These calculated values have been blurred a little, so none is exact

ZnTe in F-43m, +1 state of Ga interstitial, zinc-blende by approximate r2SCAN → diffusion barrier (in all three dimensions) 0.85 eV
Ge, Sn on interstitial sites in charge state +2, diamond-cubic by approximate r2SCAN → diffusion barrier (in all three dimensions) 1.51 eV
CdTe in F-43m, platinum migration by the interstitial mechanism, zinc-blende, charge 0 by approximate r2SCAN → hopping barrier for long-range diffusion (in all three dimensions) 0.95 eV
Ga2O3 in C2/m, nitrogen migration by the interstitial mechanism, β-phase, charge +1, unpaired electrons: 2 by approximate r2SCAN (remark: If the spin changes on the way, to 0 unpaired electrons, the barrier in r2SCAN could be as low as 1.16 eV, or lower if opposite spins part; If the spin changes on the way, to 0 unpaired electrons, the barrier in HSE06 could be as low as 1.17 eV, or lower if opposite spins part; In r2SCAN, in the smaller cell, this record's own spin lies at only 1.11 eV at the highest saddle of the path with 0 unpaired electrons) → migration barrier (along [0 1 0]) 1.36 eV
GaSb, Cu on interstitial sites in the +1 charge state, zinc-blende by approximate r2SCAN → migration barrier (in all three dimensions) 0.53 eV
HfSiO4 in I41/amd, interstitial Ag atom with charge +1, zircon-type by approximate r2SCAN → migration barrier (along [0 0 1]) 0.03 eV
ZrO2, Ni interstitial carrying total charge +2, monoclinic by approximate HSE06 (remark: At the highest saddle the closed shell isn't the lowest electronic state; If the spin changes on the way, to 2 unpaired electrons, the barrier in r2SCAN could be as low as 3.06 eV; If the spin changes on the way, to 2 unpaired electrons, the barrier in HSE06 could be as low as 2.79 eV) → migration enthalpy (within the (1 0 0) plane) 3.2 eV
Sc2O3, +3 state of interstitial Al, bixbyite by approximate r2SCAN → migration energy (in all three dimensions) 1.24 eV
Al2O3 in R-3c, Co migration by the interstitial mechanism, corundum, charge +1, unpaired electrons: 2 by approximate HSE06 → diffusion barrier (within the (0 0 1) plane) 2.57 eV
Ru in P63/mmc, W_Ru + V_Ru complex, hcp by approximate r2SCAN → energy barrier for diffusion (excluding formation) (in all three dimensions) 2.14 eV
TiO2 in I41/amd, S migration by the interstitial mechanism, anatase, charge +2 by approximate HSE06 → long-range migration barrier (in all three dimensions) 1.05 eV
CaF2, interstitial K atoms in charge state +1, fluorite-type by approximate r2SCAN → kinetic barrier to long-range diffusion (in all three dimensions) 2.47 eV